{"formula": "crystalline Nb₃Ru/amorphous ZrO₂ gate stack", "xc": "ML-DFT (r2SCAN)", "remark": "a learned potential made the glass", "work per unit area to separate the interface without relaxation [J/m^2]": 3.33}
{"formula": "Fe₈₅Si₅P₁₀ metallic glass", "xc": "ML-DFT (r2SCAN)", "remark": "a learned potential made the glass", "mass density [g/cm^3]": 7.23}
{"formula": "a-Ga₉Te₁₁Se₈₀", "xc": "an ML model of a learned potential", "mass density [g/cm^3]": 4.44}
{"formula": "ordered Hg₀.₅Cd₀.₅Te₀.₅Se₀.₅", "sg": "R3m", "case": "Nd at the Hg position, in the growth that favours it most", "xc": "ML-r²SCAN+rVV10 with HSE06 band edges", "remark": "further charges may be stable", "ΔHf (EF = E_VBM + Eg/2) [eV]": 1.33}
{"formula": "ZrO₂", "sg": "P4₂/mnm", "case": "O vacancy", "xc": "ML-DFT (r2SCAN)", "remark": "further charges may be stable", "donor level (+1/0) above Ev [eV]": 4.05}
{"formula": "crystalline Hf₃MoN₄/amorphous SiO₂ gate stack", "xc": "ML-DFT (r2SCAN)", "remark": "a learned potential made the glass", "work per unit area to separate the interface without relaxation [J/m^2]": 0.62}
{"formula": "a-Ge₃₅As₃₉Te₂₆", "xc": "ML-r²SCAN with HSE06's shift", "remark": "a learned potential made the glass; this method failed a lab check", "estimated Tauc band gap [eV]": 0.46}
{"formula": "Cs₂TeO₄(22-1) surface", "sg": "C2/m", "xc": "ML-r²SCAN+rVV10", "surface energy σ [J/m^2]": 0.31}
{"formula": "Sr (111) bonded to KTaO₃ (110)", "xc": "ML-r²SCAN+rVV10", "remark": "this method failed a lab check", "ideal work of separation (W_sep) [J/m^2]": 1.47}
{"formula": "Y₃P(011) surface", "sg": "Pnma", "xc": "ML-DFT (r2SCAN)", "work function φ [eV]": 3.01}
{"formula": "ZnV₂O₆ (10-1) deposited on AlB2-type YSi₂ (10-10)", "xc": "ML-r²SCAN+rVV10", "remark": "this method failed a lab check", "separation work [J/m^2]": 1.07}
{"formula": "KZnBr₃", "sg": "Pnma", "xc": "ML-r²SCAN+U+rVV10 and PBEsol+U", "clamped-ion dielectric permittivity ε(∞)": 3.54}
{"formula": "Re (10-10)/Sb₂S₃ (100) interface", "xc": "ML-r²SCAN+rVV10 with HSE06 band edges", "remark": "this method failed a lab check", "Ec − EF at the interface [eV]": 0.93}
{"formula": "CuMn(SeO₄)₂", "sg": "C2/m", "xc": "ML-r²SCAN+U", "average electron effective mass [mₑ]": 4.5}
{"formula": "Y8Sc4Al3Zn6Pd3", "sg": "Pmmm", "xc": "ML-DFT (r2SCAN)", "estimated energy band gap [eV]": 0.00}
{"formula": "Zn", "sg": "I4/mmm", "case": "dilute limit of Pt doping", "xc": "ML-DFT (r2SCAN)", "heat of solution ΔH_sol from the pure element [eV]": -1.03}